Fr₂SiTe₃ [C2/m] by ML-HSE06 -> predicted band gap 1.94 eV
C18H26GaN4O8S2 [P-1] by ML-HSE06 -> predicted band gap 3.93 eV
Zn₃Cu₁₂SiTeS₁₂ [Pmma] by ML-HSE06 -> predicted band gap 0.64 eV
Hf9Mo4S [P63/mmc] by ML-HSE06 -> predicted band gap 0.00 eV
K4SiTe12P4Au3 [P1] by ML-HSE06 -> predicted band gap 1.18 eV
Tl₂CdSiTeSe₂S [Cm] by ML-DD-r2SCANH with spin-orbit coupling -> predicted band gap 1.81 eV
ordered Na₀.₅K₁.₅Se₀.₅S₀.₅ [R-3m] by ML-HSE06 -> predicted band gap 3.07 eV
CaY₂Zn₄Si₄ [Immm] by ML-HSE06 -> predicted band gap 0.00 eV
Bi₄NbO₈Br [Pbcn] by an ML model of an optimally tuned hybrid with spin-orbit coupling -> predicted band gap 2.94 eV
ZnCl2·3H2O [P-1] by ML-HSE06 -> predicted band gap 6.03 eV
Bi₄OW [C2/c] by ML-HSE06 -> predicted band gap 0.00 eV
MgPdSeO6 [C2/c] by ML-HSE06 -> predicted band gap 3.19 eV
Fr₂KRuF₆ [C2/m] by ML-HSE06 -> predicted band gap 2.76 eV
NaCuGeS₃ [P2₁/m] by ML-HSE06 -> predicted band gap 0.88 eV
MgZnTi2As4 [I-4] by an ML model of an optimally tuned hybrid with spin-orbit coupling -> predicted band gap 1.16 eV
Cs₆AgI₅ [P-3m1] by ML-HSE06 -> predicted band gap 3.23 eV
SrBiAlO₄ [Fmm2] by ML-HSE06 -> predicted band gap 3.69 eV
Ba₄Am₃O₁₀ [I4/mmm] by ML-HSE06 -> predicted band gap 0.00 eV
Cs2NaZnF6 [Fm-3m] by ML-HSE06 -> predicted band gap 0.00 eV
Cs₂NHSO₃ [Pccn] by ML-HSE06 -> predicted band gap 6.35 eV
Fe₁₇Ti₆MoS₃₆ [P1] by ML-HSE06 -> predicted band gap 0.65 eV
Zn3Ru4(PO4)6 [P-1] by ML-HSE06 -> predicted band gap 2.00 eV
Au₃InFeSb [P2₁/m] by ML-HSE06 -> predicted band gap 0.00 eV
Hf₂FePdBi₂ [I-42d] by ML-HSE06 -> predicted band gap 0.88 eV